ML-r2SCAN meta-GGA predicts that a (0001) slab of GaGe<sub>2</sub>S (space group No. 166) has an ionization energy of 5.11 eV.
ML-r2SCAN meta-GGA predicts that the (10-14) surface of DyAl(ScO3)2 (space group R-3) (remark: 4f levels left out) has an ionization energy of 6.41 eV.
ML-r2SCAN+rVV10 gives a (11-20) slab of ordered CdTe<sub>0.8</sub>S<sub>0.2</sub> (space group No. 160) an ionization energy of 5.64 eV.
ML-r2SCAN meta-GGA predicts that a (10-17) slab of Mg<sub>4</sub>ON<sub>2</sub> (space group No. 160) has an ionization energy of 3.69 eV.
ML-r2SCAN meta-GGA gives a (0 1 0) slab of PbCoRuO<sub>5</sub> (space group No. 14) an ionization energy of 5.24 eV.
ML-r2SCAN meta-GGA gives the (113) surface of TiVCo2SnBi (space group P-4m2) an ionization energy of 4.28 eV.
ML-r2SCAN meta-GGA predicts that the (10-14) surface of NaAlSi3Te8 (space group R-3m) has an ionization energy of 5.22 eV.
ML-r2SCAN+U+rVV10 gives a (1 0 -1) slab of CuMo<sub>2</sub>SbO<sub>8</sub> (space group No. 15) an ionization energy of 5.90 eV.
ML-r2SCAN meta-GGA predicts that the (001) surface of Sr2GeO4 (space group P21/c) has an ionization energy of 4.62 eV.
ML-r2SCAN meta-GGA gives a (0001) slab of GaRhF<sub>6</sub> (space group No. 148) an ionization energy of 7.57 eV.
ML-r2SCAN meta-GGA gives a (1 0 0) slab of KNbO<sub>2</sub>(SeO<sub>4</sub>)·H<sub>2</sub>O (space group No. 14) an ionization energy of 6.85 eV.
ML-r2SCAN+rVV10 gives the (100) surface of Cd2Sn3Te2Se5S4 (space group P213) an ionization energy of 5.55 eV.